# Neural-network predictions for materials that may not exist (not calculations)

trigonal MnFeSn2Pd10 in P-3m1 by ML-r²SCAN → resistivity at 300 K 17 μΩ cm
triclinic C5H7I3N2 in P-1 by ML-r²SCAN+rVV10 → electron effective mass 2.3 m_e
monoclinic SbPO4(001) in P21/m, from the bulk band edges by ML-HSE → ionization potential 7.0 eV
monoclinic RuRhIr2Au2 in P2/m by ML-r²SCAN → bulk modulus 239 GPa
amorphous Sb79W9Al9Hf3 oxide by ML-r²SCAN (remark: a learned potential made the glass) → static dielectric constant 15
PbSnO3–BaZrxSn1−xO3 (x = 0.5) heterointerface, (001) orientation, at the in-plane lattice constant of Ba0.5Ca0.5HfO3 by an ML model of a dielectric-dependent hybrid+SOC (remark: this method failed a lab check) → electron barrier from the first layer into the second 2.8 eV
hexagonal GaN (11-20)/cubic Rb2Se (111), fit 2 by ML-r²SCAN+rVV10 with HSE06 band edges → valence offset (film less substrate) -1.0 eV
β-(InxGa1−x)2O3 (x = 0.125)–β-Al0.25In0.25Ga1.5O3 heterointerface, (010) orientation, at the in-plane lattice constant of β-Al0.75In0.25GaO3 by an ML model of a dielectric-dependent hybrid+SOC (remark: this method failed a lab check) → hole barrier from the first layer into the second 0.0 eV
orthorhombic Zr3Cu6Sn5 in Immm by ML-r²SCAN → resistivity at 300 K 46 μΩ cm
orthorhombic YWO4(111) in Cmmm, from the bulk band edges by ML-r²SCAN+U → ionization potential 5.0 eV
β-(AlxIn1−x)2O3 (x = 0.75)–β-(AlxGa1−x)2O3 (x = 0.375) heterointerface, (010) orientation, at the in-plane lattice constant of β-Al0.5In0.5GaO3 by an ML model of a dielectric-dependent hybrid+SOC (remark: this method failed a lab check) → hole barrier from the first layer into the second -0.3 eV
Sr3La9IrRh2 in P63/mmc, (10-10) surface by ML-r²SCAN → surface energy 0.6 J/m2
amorphous Tb2Ti2O7 on GaSb by ML-r²SCAN with hybrid band edges (remark: a learned potential made the glass; this method failed a lab check; 4f levels left out) → electron barrier 1.5 eV
tetragonal Fe8Ge9OsC3 in P4/m by ML-r²SCAN → formation energy 0.2 eV/atom
hexagonal Ti2InN (0001)/fluorite-type NiSi2 (111) by ML-r²SCAN+rVV10 (remark: this method failed a lab check) → work of separation 3.9 J/m²
CsNb4Li3W8O32 in P-1 by ML-HSE → estimated band gap 0.7 eV
cubic W3Pd2C(211) in P4132 by ML-r²SCAN → work function 4.4 eV
Fm-3m NdSe(100) on Pnma SrH2(100) by ML-r²SCAN+rVV10 with HSE06 band edges (remark: this method failed a lab check; 4f levels left out) → electron barrier 1.0 eV
β-Ga2O3/β-Al1.5In0.5O3 on β-AlGaO3(010) by an ML model of a dielectric-dependent hybrid+SOC (remark: this method failed a lab check) → hole barrier from the first layer into the second 0.2 eV
monoclinic MnNiP4S12 in C2/c by ML-r²SCAN → hole mass 5 m_e
tetragonal Be4Te3Se in P-4m2, Mn dopant on a Be site (Mn_Be) by ML-r²SCAN with HSE06 band edges (remark: further charges may be stable) → transition level above valence band (+1/0) 0.0 eV
tetragonal BeO in P42/mnm, Li dopant on a Be site (Li_Be), defect formation energy minimized over growth conditions by ML-r²SCAN with HSE06 band edges (remark: further charges may be stable) → formation energy with Fermi level in mid gap -1.0 eV
orthorhombic C4H12N6 in Cccm by ML-r²SCAN+rVV10 → bulk modulus 18 GPa
MgSe–In0.1875Al0.5625Ga0.25As heterointerface, (001) orientation, at the in-plane lattice constant of GaAs by ML-HSE06+SOC (remark: this method failed a lab check) → hole barrier from the first layer into the second -1.6 eV